{"compound": "Be₃La₈O₆N₆", "space_group": "C2/m", "system": "temperature: 300", "method": "ML-r²SCAN", "isotopically pure average lattice thermal conductivity at 300 K (r2SCAN, BTE) [W/(m·K)]": 2.92}
{"compound": "CaZnO₂", "space_group": "Pnma", "system": "300 K", "method": "ML-r²SCAN", "κ_lat without phonon-isotope scattering [W/(m·K)]": 4.1}
{"compound": "K9Sr4Ca2P25", "space_group": "P21", "system": "at 300 K", "method": "ML-r²SCAN", "κ_lat without phonon-isotope scattering [W/(m·K)]": 0.50}
{"compound": "RbNd₂CuS₄", "space_group": "Cmcm", "system": "300 K", "method": "ML-r²SCAN", "κ_lat without phonon-isotope scattering [W/(m·K)]": 2.33}
{"compound": "wurtz-stannite Cu₂CdSiS₄", "system": "300 K", "method": "ML-r²SCAN", "κ_lat without phonon-isotope scattering [W/(m·K)]": 3.9}
{"compound": "YTh₂V₉Si₄H₂S₁₈", "space_group": "P1", "system": "temperature: 300", "method": "ML-r²SCAN", "isotopically pure average lattice thermal conductivity at 300 K (r2SCAN, BTE) [W/(m·K)]": 2.16}
{"compound": "HgAl₂SiAs₄", "space_group": "I2₁2₁2₁", "method": "ML-r2SCAN+rVV10", "isotopically pure average lattice thermal conductivity at 300 K (r2SCAN, BTE) [W/(m·K)]": 5.3}
{"compound": "InS", "space_group": "R3m", "system": "300 K", "method": "ML-r2SCAN+rVV10", "κ_lat without phonon-isotope scattering [W/(m·K)]": 10.9}
{"compound": "Ga₂AlV₃O₁₂", "space_group": "P1̄", "method": "ML-r²SCAN", "isotopically pure average lattice thermal conductivity at 300 K (r2SCAN, BTE) [W/(m·K)]": 3.4}
{"compound": "InNdAl₂O₆", "space_group": "C2/c", "system": "300 K", "method": "ML-r²SCAN", "κ_lat without phonon-isotope scattering [W/(m·K)]": 4.9}
{"compound": "Rb2Zn(N3)4", "space_group": "Pca21", "method": "ML-r²SCAN", "isotopically pure average lattice thermal conductivity at 300 K (r2SCAN, BTE) [W/(m·K)]": 0.54}
{"compound": "Rb₄Na₂H₃S₃BrCl₂", "space_group": "C2/c", "system": "300 K", "method": "ML-r²SCAN", "κ_lat without phonon-isotope scattering [W/(m·K)]": 0.59}
{"compound": "SrCdOSe", "space_group": "P6₃mc", "system": "300 K", "method": "ML-r²SCAN", "κ_lat without phonon-isotope scattering [W/(m·K)]": 3.5}
{"compound": "ordered Mg₀.₅Hg₀.₂₅Zn₀.₂₅Te", "space_group": "I4̄2m", "method": "ML-r2SCAN+rVV10", "isotopically pure average lattice thermal conductivity at 300 K (r2SCAN, BTE) [W/(m·K)]": 2.21}
{"compound": "Sm₂NiMnO₆", "space_group": "P2₁/c", "method": "ML-r²SCAN", "isotopically pure average lattice thermal conductivity at 300 K (r2SCAN, BTE) [W/(m·K)]": 6.8}
{"compound": "TlAl₇Cr₇SnSb₈O₄₈", "space_group": "C2", "system": "300 K", "method": "ML-r2SCAN+U", "κ_lat without phonon-isotope scattering [W/(m·K)]": 10.8}
{"compound": "Rb₂Mg₃SiP₄", "space_group": "Ibam", "system": "temperature: 300", "method": "ML-r²SCAN", "isotopically pure average lattice thermal conductivity at 300 K (r2SCAN, BTE) [W/(m·K)]": 2.13}
{"compound": "Nd3ScO6", "space_group": "R-3", "method": "ML-r²SCAN", "isotopically pure average lattice thermal conductivity at 300 K (r2SCAN, BTE) [W/(m·K)]": 8.4}
{"compound": "Te₂O₅", "space_group": "P2₁", "system": "300 K", "method": "ML-r²SCAN", "κ_lat without phonon-isotope scattering [W/(m·K)]": 6.4}
{"compound": "ordered Cd₀.₅Zn₀.₅Cl₂", "space_group": "P4₂/m", "system": "temperature: 300", "method": "ML-r2SCAN+rVV10", "isotopically pure average lattice thermal conductivity at 300 K (r2SCAN, BTE) [W/(m·K)]": 0.67}
{"compound": "BaIn₂Se₄", "space_group": "Cccm", "system": "300 K", "method": "ML-r2SCAN+rVV10", "κ_lat without phonon-isotope scattering [W/(m·K)]": 2.03}
{"compound": "BaHfZr2O7", "space_group": "C2", "system": "at 300 K", "method": "ML-r²SCAN", "κ_lat without phonon-isotope scattering [W/(m·K)]": 2.82}
{"compound": "Li₂CuO₂F", "space_group": "C2/m", "system": "temperature: 300", "method": "ML-r²SCAN", "isotopically pure average lattice thermal conductivity at 300 K (r2SCAN, BTE) [W/(m·K)]": 7.1}
{"compound": "BeWSiO₆", "space_group": "P312", "system": "temperature: 300", "method": "ML-r²SCAN", "isotopically pure average lattice thermal conductivity at 300 K (r2SCAN, BTE) [W/(m·K)]": 14.9}